# ML estimates for known or invented materials (not simulated directly)

[ML-DFT (r2SCAN)] Al5CrZr (P4/mmm): shear modulus = 69 GPa
[ML-r²SCAN+rVV10] Fr2Dy2Cd2Te2H2S3 (C2/m): shear modulus = 16 GPa
[ML-r²SCAN+U] Cu3K3O4 (C2/m): shear modulus = 17 GPa
[ML-DFT (r2SCAN)] CaLa4Co2 (P-1): shear modulus = 10 GPa
[ML-DFT (r2SCAN)] Sr8SiGe3Au4 (R32): shear modulus = 21 GPa
[ML-r²SCAN+rVV10] Zr2BiSe6 (C2/m): shear modulus = 15 GPa
[ML-DFT (r2SCAN)] GaZnV2Mn8 (F-43m): shear modulus = 65 GPa
[ML-r²SCAN+rVV10] Au6Cd3O11 (P-3m1): shear modulus = 25 GPa